# ML estimates for possibly hypothetical materials

amorphous Ge52As14Se34 by ML-r²SCAN+rVV10 (remark: a learned potential made the glass) -> modulus of elasticity 40.4 GPa
Mg3La–Al2O3 interface by ML-r2SCAN (remark: a learned potential made the glass; this method failed a lab check) -> effective workfunction Φ_eff 3.38 eV
amorphous Te22As39Al10Se29 by ML-r²SCAN with HSE06's shift (remark: a learned potential made the glass; this method failed a lab check) -> predicted optical band gap Eg from the Tauc plot 1.04 eV
calcium scandium oxide CaSc2O4 in Pnma by ML-r²SCAN+rVV10, without spin-orbit coupling, over all directions -> effective mass of electrons 0.98 m_e
lutetium platinum fluoride LuPtF7 in P21/c by ML-r2SCAN -> effective mass of electrons 5.1 m_e
amorphous Hf59Al21Si10Nb10 oxide by ML-r²SCAN+rVV10 (remark: a learned potential made the glass) -> modulus of elasticity 133 GPa
amorphous 85HfO2–11TiO2–4SiO2 (mol%) by ML-r2SCAN (remark: a learned potential made the glass) -> dielectric constant κ (static) 19.1
intermetallic La2NiAu3Fe4 in P-4m2 by ML-r2SCAN -> formation energy -0.21 eV atom⁻¹